Surrogate-model predictions

We ran ML-predicted r2SCAN on Se migration by the interstitial mechanism in GeO2 (P3121) (α-quartz, charge 0) and found that its migration barrier is 0.98 eV.